| Crystal | Symmetry | System | Functional | Ionisation energy [eV] |
|---|---|---|---|---|
| triclinic Ba2CaO3 | P1, No. 1 | (01-1) face | ML-r2SCAN+rVV10 | 3.16 |
| trigonal BaLuHO2 | P3_1, No. 144 | (10-11) face | ML-r2SCAN | 4.29 |
| cubic K2Cd2(SeO4)3 | P2_13, No. 198 | (100) face | ML-r2SCAN | 6.91 |
| orthorhombic RbK2AlS2Si2 | Pmmn, No. 59 | (001) face | ML-r2SCAN | 2.37 |
| BaGeN2 | P41212 | (101) surface | ML-r2SCAN | 2.96 |
| triclinic N10H17 | P-1, No. 2 | (111) face | ML-r2SCAN+rVV10 | 4.34 |
| monoclinic Sr2ZnTeO6 | C2/m, No. 12 | (110) face | ML-r2SCAN | 5.28 |
| orthorhombic Fe2Sc2OF10 | Fmmm, No. 69 | (015) face | ML-r2SCAN+U | 8.35 |
| triclinic C17H13NO3 | P-1, No. 2 | (011) face | ML-r2SCAN | 5.43 |
| monoclinic Sr3NiTi4O12 | C2, No. 5 | (20-3) face | ML-r2SCAN | 5.49 |
| monoclinic BTlS3 | P2_1/c, No. 14 | (100) face | ML-r2SCAN+rVV10 | 5.55 |
| Zn2Pb3O8 | C2/m | (100) surface | ML-r2SCAN | 7.22 |
| triclinic BaLaCuTeSeS | P-1, No. 2 | (100) face | ML-r2SCAN | 4.59 |
| trigonal Ca3Zn3W2O12 | P3, No. 143 | (01-12) face | ML-r2SCAN | 6.22 |
| Rb4In2Te5 | P-1 | (010) surface | ML-r2SCAN | 4.07 |
| monoclinic CaGeN2 | P2_1/c, No. 14 | (10-1) face | ML-r2SCAN+rVV10 | 4.14 |
| hexagonal SrSnSi3O9 | P-6c2, No. 188 | (11-22) face | ML-r2SCAN | 6.20 |
| orthorhombic La2TlBi9O18 | Cmc2_1, No. 36 | (310) face | ML-r2SCAN | 5.16 |
| SnSiSe3 | Cc | (010) surface | ML-r2SCAN+D4 | 5.51 |
| orthorhombic In3SiCN3 | Pmn2_1, No. 31 | (010) face | ML-r2SCAN+rVV10 | 4.75 |
| Rb3Na2CuAs2 | P63/mmc | (0001) surface | ML-r2SCAN+rVV10 | 1.60 |
| orthorhombic SrMnOS | Cmc2_1, No. 36 | (100) face | ML-r2SCAN | 4.21 |
| HgZnAsI | Pmma | (001) surface | ML-r2SCAN+rVV10 | 5.64 |
| Li2CrVS4 | C2/m | (31-1) surface | ML-r2SCAN+rVV10 | 4.96 |
| GeSb2Se4 | R3m | (0001) surface | ML-r2SCAN+rVV10 | 5.22 |
| monoclinic TlY(CO3)2 | C2/c, No. 15 | (100) face | ML-r2SCAN | 6.63 |
| Na9Nb3Te4Se8 | I-43m | (110) surface | ML-r2SCAN | 4.69 |
| AgMg2GaS4 | I-42m | (110) surface | ML-r2SCAN+rVV10 | 6.21 |
| Sn2MgO5 | Pbca | (010) surface | ML-r2SCAN | 6.87 |
| monoclinic GaTaO4 | P2_1/c, No. 14 | (011) face | ML-r2SCAN | 8.02 |
| MgMn2SnBr3 | I4mm | (001) surface | ML-r2SCAN | 4.62 |
| monoclinic Na2MnHfS4 | P2/m, No. 10 | (301) face | ML-r2SCAN | 4.52 |